Estimated by a model fitted to DFT

| crystal | method | remark | work of separation per unit area [J m⁻²] |
|---|---|---|---|
| Zr5Te4(110) [I4/m] on AgScSe2(10-12) [P-3m1] | ML-predicted r²SCAN+rVV10 | this method failed a lab check: work of separation | 0.81 |
| P-3m1 PtSe2(0001) on Fd-3m LaRu2(111) | ML-predicted r²SCAN+rVV10 | - | 1.71 |
| HfO2(110) [Pca2_1] on InI(010) [Cmcm] | ML-predicted r²SCAN+rVV10 | - | 0.83 |
| YAlO3(100) [Pnma] on Ca2Si(011) [Pnma] | ML-predicted r²SCAN+rVV10 | - | 1.38 |
| LuPd(111) [Pm-3m] on LiGa(110) [Fd-3m] | ML-predicted r²SCAN+rVV10 | - | 2.04 |
| YMg(111) [Pm-3m] on LaPt2(111) [Fd-3m] | ML-predicted r²SCAN+rVV10 | - | 3.19 |
| SrHg(100) [Pm-3m] on W(100) [Im-3m] | ML-predicted r²SCAN+rVV10 | - | 2.36 |
| Nb3B4(101) [Immm] on CdF2(111) [Fm-3m] | ML-predicted r²SCAN+rVV10 | this method failed a lab check: work of separation | 1.94 |